Calculated results with some random noise added

The Hf_In-Si_In complex in bixbyite In2O3 [Ia-3] was studied in approximate HSE06, where its binding energy of the neutral pair equals -0.24 eV.
Within approximate r2SCAN, Br atom at an interstitial site in charge state +1 in GeO2 (α-quartz) is found to have a hopping barrier for long-range diffusion (along [0 0 1]) of 0.71 eV.
Within approximate HSE06, a complex of interstitial O and interstitial O in InGaZnO4 [P2/m] (an ordered alloy) is found to have a neutral-state association energy of -0.14 eV.
Within approximate r2SCAN, mobile interstitial He carrying total charge 0 in zircon, ZrSiO4 is found to have a hopping barrier for long-range diffusion (along [0 0 1]) of 0.35 eV.
A C atom occupying an O site in rutile SnO2 was studied in approximate HSE06, where its +2/-1 ionization level above the VBM equals 2.6 eV.
Within approximate HSE06, the Cl_O-Mg_Zr complex in monoclinic ZrO2 (remark: the host may rearrange around Cl_O–Mg_Zr(+1)) is found to have a +3/+1 level relative to the VBM of 0.59 eV.
Within approximate HSE06, Hf in place of one Ga atom next to S substituting for O in β-Ga2O3 is found to have a binding energy (positive if they attract) (between neutral defects) of -0.15 eV.
Within approximate HSE06, Zn at a site normally held by Al in the first coordination shell of Be substituting for Al in wurtzite AlN is found to have an energy gain upon Be_Al(-1) + Zn_Al(-1) → Be_Al–Zn_Al(-2) of -0.49 eV.
Within approximate HSE06, the V_As-H_i complex in zinc-blende GaAs (remark: v_As–H_i can rearrange into a lower defect; v_As can rearrange into a lower defect) is found to have an association energy for v_As(+1) + H_i(+1) → v_As–H_i(+2) of 1.16 eV.
Sc on Hf's site next to interstitial Li in monoclinic HfO2 [P21/c] was studied in approximate HSE06 (remark: some electrons of Sc_Hf–Li_i(-1) may be the host's own), where its binding energy (attraction positive) for Sc_Hf(-1) + Li_i(0) → Sc_Hf–Li_i(-1) equals 0.52 eV.
Within approximate HSE06, the Ge_Y substitutional defect in the first coordination shell of substitutional Si on the Y site in bixbyite Y2O3 is found to have a fixed-charge binding energy for Ge_Y(+1) + Si_Y(+2) → Ge_Y–Si_Y(+3) of 0.13 eV.
Substitutional N on the O site directly beside N substituting for O in rhombohedral LaAlO3 [R-3c] was studied in approximate HSE06, where its binding energy (positive if they attract) (N_O(-1) + N_O(-1) → N_O–N_O(-2)) equals -0.73 eV.